# Machine-learning estimates (not simulated directly)

ML-r2SCAN run on Sc2NiSn6 (Cmmm) finished: CIELAB lightness L* = 81.5